Formula  Symmetry  Functional  Absorption of a small sphere in water (400 to 700 nm) [μm²/μm³]
LuRh4Be4  P42/nmc  ML-DFT-r2SCAN  16.3
Na2SrEuF6  Pm-3m  ML-DFT-r2SCAN  2.16